Ga4CdAs4O (R3m, #160) by ML-r2SCAN -> largest shear thickness coupling k2 0.9 %
SrHg3S4 (I-42m) by ML-r2SCAN -> largest shear thickness coupling k2 16.7 %
CaHg2Cd2Se5 (I-4m2) by ML-r2SCAN+rVV10 and r2SCAN -> largest shear thickness coupling k2 5.2 %
Bi2O2(SO4) (P21212) by ML-r2SCAN+rVV10 and r2SCAN -> largest shear thickness coupling k2 2.1 %
ordered Mg0.2Zn0.8S (P3m1, #156) by ML-r2SCAN -> largest shear thickness coupling k2 1.7 %
Sn3PO4Br3 (P1, #1) by ML-r2SCAN -> largest shear thickness coupling k2 12.9 %
AlLaSe3 (Pna2_1, #33) by ML-r2SCAN -> largest shear thickness coupling k2 1.6 %
CdZn2Se3 (Cc, #9) by ML-r2SCAN+rVV10 and r2SCAN -> largest shear thickness coupling k2 0.4 %
Ga2ZnSiAs4 (I-4, #82) by ML-r2SCAN -> largest shear thickness coupling k2 0.3 %
C2SeO7 (Pmn2_1, #31) by ML-r2SCAN+rVV10 and r2SCAN -> largest shear thickness coupling k2 5.8 %
SrAgScF6 (P42nm) by ML-r2SCAN -> largest shear thickness coupling k2 0.3 %
Ga2Zn3S6 (R3, #146) by ML-r2SCAN -> largest shear thickness coupling k2 0.4 %